# A fitted model's guesses for real and hypothetical materials (not simulated directly)

Calculations on NbZn3 on AlN(000-1) with ML-r²SCAN with HSE06 band edges (remark: this method failed a lab check) yield an Ec − EF at the interface of 3.28 eV.

With ML-r²SCAN with HSE06 band edges, we obtain for HfNi2Ga on AlGaN2(10-10) (remark: this method failed a lab check) an Ec − EF at the interface of 1.66 eV.

With ML-r²SCAN with HSE06 band edges, we obtain for a Sc3CoC4 contact to 3C-SiC (110) (remark: this method failed a lab check) an Ec − EF at the interface of 0.48 eV.

With ML-r²SCAN with HSE06 band edges, we obtain for HfOs on AlGaSb2(110) (remark: this method failed a lab check) an Ec − EF at the interface of 0.35 eV.

Calculations on a TaNi2Ga contact to 4H-SiC (0001) with ML-r²SCAN with HSE06 band edges (remark: this method failed a lab check) yield an Ec − EF at the interface of 0.97 eV.

With ML-r²SCAN with HSE06 band edges, we obtain for a NiP contact to 6H-SiC (000-1) (remark: this method failed a lab check) an Ec − EF at the interface of 1.02 eV.

Calculations on a V3Pd contact to GaAs (110) with ML-r²SCAN with HSE06 band edges (remark: this method failed a lab check) yield an Ec − EF at the interface of 0.54 eV.

With ML-r²SCAN with HSE06 band edges, we obtain for a ScAg4 contact to InAlAs2 (001) (remark: this method failed a lab check) an Ec − EF at the interface of 0.30 eV.

With ML-r²SCAN with HSE06 band edges, we obtain for Pt3Sn on O-terminated diamond(111) (remark: this method failed a lab check) an Ec − EF at the interface of 3.68 eV.

Calculations on Ti3Cu4 on AlN(0001) with ML-r²SCAN with HSE06 band edges (remark: this method failed a lab check) yield an Ec − EF at the interface of 2.81 eV.

With ML-r²SCAN with HSE06 band edges, we obtain for a VIr3 contact to c-BN (110) (remark: this method failed a lab check) an Ec − EF at the interface of 3.26 eV.

With ML-r²SCAN with HSE06 band edges, we obtain for a Zr2Cu contact to GaSb (001) (remark: this method failed a lab check) an Ec − EF at the interface of 0.29 eV.

With ML-r²SCAN with HSE06 band edges, we obtain for ErPt2 on 6H-SiC(0001) (remark: this method failed a lab check; 4f levels left out) an Ec − EF at the interface of 1.42 eV.

With ML-r²SCAN with HSE06 band edges, we obtain for ScNiGa2 on Si(111) (remark: this method failed a lab check) an Ec − EF at the interface of 0.29 eV.

Calculations on Hf2Pd on ZnTe(001) with ML-r²SCAN with HSE06 band edges (remark: this method failed a lab check) yield an Ec − EF at the interface of 1.16 eV.

Calculations on ZrBi on AlN(000-1) with ML-r²SCAN with HSE06 band edges (remark: this method failed a lab check) yield an Ec − EF at the interface of 1.88 eV.